Machine-learning estimates

With ML-DFT (r2SCAN), we obtain for Ba2MgZn3Ge4 (P-4m2) a free-carrier plasma frequency of 4.48 eV. With ML-r2SCAN+rVV10 with HSE06 band edges, we obtain for orthorhombic GeAsSe(001) covered by cubic Ta(100) (remark: this method failed a lab check) an n-type SBH of 1.39 eV. Calculations on the (110) surface of Tb2MgS4 (Pca21) with ML-r2SCAN+D4 (remark: 4f levels left out) yield a valence band maximum below the vacuum level of 5.97 eV. With ML-DFT (r2SCAN), we obtain for WRu4 (Cmcm) a predicted energy band gap of 0.00 eV. Calculations on the Ge(001)/HfMo2 interface with ML-DFT (r2SCAN) yield an interfacial energy of 0.44 J/m2. With ML-DFT (r2SCAN), we obtain for the AlN(0001)/MgAu interface an interfacial energy of 1.74 J/m2. Calculations on Al4SiGe3O14 (R3m) with ML-DFT (r2SCAN) yield a direction-averaged coefficient of linear thermal expansion (CLTE) at room temperature of 3.5 ppm/K. Calculations on H6C11N3O2 (P-1) with ML-r2SCAN+rVV10 yield an average electron effective mass of 4.6 m₀. With ML-r2SCAN+rVV10, we obtain for Sc6O (P-31m) a formation energy of -0.92 eV atom⁻¹. With ML-r2SCAN+rVV10, we obtain for amorphous La44Al40Ba16 oxide (remark: a learned potential made the glass) a ΔE_f of -3.44 eV atom⁻¹. Calculations on CsNa3P4O12·4H2O (Imm2) with ML-r2SCAN+rVV10 yield an elastic shear modulus of 16.5 GPa. Calculations on R-3m RbHoSe2(10-14) on Pnma LaYO3(100) with ML-r2SCAN+rVV10 with HSE06 band edges (remark: 4f levels left out) yield a VBO (RbHoSe2 relative to LaYO3) of 1.85 eV. With ML-HSE06 on a learned potential's paths, we obtain for migration of the calcium vacancy in Ca2La6TaCd3FeO18 (P21/c) (ion charge: 2, path: the easiest) a diffusion barrier of 1.84 eV. Calculations on an amorphous SiO2/HfO2 gate stack with 3.6×10¹⁴ cations/cm² in its GaO_x dipole layer with ML-DFT (r2SCAN) (remark: a learned potential made the glass; this method failed a lab check; the HfO2 is largely crystalline) yield a ΔV_th of 0.134 V. Calculations on hexagonal BeO(10-10) grown on hexagonal MoSe2(0001) with ML-r2SCAN+rVV10 (remark: this method failed a lab check) yield an interfacial work of separation of 0.37 J/m2. Calculations on KNaH4Cl6 (Immm) with ML-r2SCAN+rVV10 yield an effective mass of holes of 2.89 m₀. With ML-DFT (r2SCAN), we obtain for the InAlP2(001)/WSi2 interface an interfacial energy of 1.89 J/m2. With ML-r2SCAN+rVV10 with HSE06 band edges, we obtain for P42/mnm MgH2(110) on Pnma GeS(100) a VBO (MgH2 relative to GeS) of -2.38 eV. With ML-DFT (r2SCAN), we obtain for Zr24GaFe4Co2Sb2 (P4/mmm) a free-carrier plasma frequency of 2.15 eV. Calculations on a 4H SiC(11-20)/rhombohedral Ba2BiSbO6(01-12) heterostructure with ML-r2SCAN+rVV10 with HSE06 band edges yield a VBO (SiC relative to Ba2BiSbO6) of 0.22 eV. Calculations on W3Pt on amorphous HfSiO4 with ML-DFT (r2SCAN) (remark: a learned potential made the glass) yield an unrelaxed W_ad of 1.55 J/m2. Calculations on crystalline AlHf on amorphous Al2O3 with ML-DFT (r2SCAN) (remark: a learned potential made the glass) yield an unrelaxed W_ad of 2.87 J/m2. With ML-r2SCAN+rVV10, we obtain for a W(110) coating on GaPO4(01−12) (remark: this method failed a lab check) an interfacial work of separation of 1.83 J/m2. Calculations on a-In0.6Ti0.4O1.7 in contact with GaN with ML-r2SCAN with hybrid band edges (remark: a learned potential made the glass; this method failed a lab check) yield an electron tunneling barrier of -0.28 eV.